In place of calculations or measurements, all entries below give a machine-learned model's estimate of what the named method would yield. Some random noise has been added.

Property: work of separation after relaxation; system: HfN(001) coated with In(101), with sulfur at 0.83 monolayer coverage at the boundary (remark: this method has passed no lab check, and failed one on pairs that react); ML-r²SCAN+rVV10 value: 1.9 J/m^2.
Applied to the Ag(In)-H(O) complex in bixbyite indium oxide (#206), ML-HSE06 hybrid DFT gives the complex binding energy (neutral pair from neutral constituents, energy released on pairing) as 1.4 eV.
The ML-HSE06 hybrid DFT prediction for the pairing energy (positive means attraction) for neutral defects of interstitial Cl next to interstitial Ti in rutile TiO2 (P42/mnm) is 3.23 eV.
With ML-r2SCAN meta-GGA, the segregation energy per dopant atom for an interstitial ruthenium atom at the interface that SiGe(001) forms with WSi2 (remark: an idealized interface) is -2.74 eV.
For reference, the ML-r2SCAN meta-GGA segregation energy (minimum dopant energy over interface sites minus its energy within the semiconductor) for the vanadium interstitial at the interface that Si(111) forms with TiGe2 (remark: an idealized interface) is about -2.10 eV.
The ML-HSE06 hybrid DFT result for the binding energy (positive if they attract) (between neutral defects) of a pair made of B in an interstitial position and Y replacing Zn in ZnSe is 0.98 eV.
For the Pt$_{i}$–Bi$_{Se}$ center in zinc-blende ZnSe, the ML-HSE06 hybrid DFT pairing energy (neutral defects, > 0 is attractive) is 2.02 eV.
This section concerns a vacancy of Ga next to interstitial B in InGaZnO4 (P2/m, an ordered alloy), whose Eb for neutral pair from neutral constituents (positive = bound) in ML-HSE06 hybrid DFT is 7.63 eV.
For Pt(001) bonded to Hf-terminated SrHfO3(010) with nitrogen at 7.5 atoms per nm² in between (remark: not checked against measurements), the separation energy per unit area (after relaxation, impurity kept on the side that minimizes the energy) expected from ML-r2SCAN meta-GGA is 0.01 J/m^2.
We consider Cu(111) on Sc-terminated ScB2(0001) with boron impurities at 9.1e14 cm⁻² trapped beneath the film (remark: this method has passed no lab check, and failed one on pairs that react), for which the ML-r²SCAN+rVV10 interfacial work of separation is 3.79 J/m^2.
For the cluster binding energy (isolated neutral vacancy and dopants minus the neutral cluster) of the vacancy-centred Ge3SeV cluster in silicon-I, ML-HSE06 hybrid DFT yields 4.3 eV.
For the interface segregation energy (referenced to the dopant inside the semiconductor, negative if the best interface site attracts it) of one beryllium atom in place of a host Si atom at an interface site in the WSi2 (MoSi2 type)/SiGe(110) stack (remark: an idealized interface), ML-r2SCAN meta-GGA yields -1.1 eV.
For a system consisting of a boron–lithium defect pair (B_Si–Li_Si) in zinc-blende SiGe (an ordered alloy), the ML-HSE06 hybrid DFT Eb (energy released on pairing) for neutral defects is 0.76 eV.
We consider magnesium occupying one Si site at an interface site in the V2C/Si(001) stack (remark: an idealized interface), for which the ML-r2SCAN meta-GGA interfacial segregation energy is about -3.7 eV.
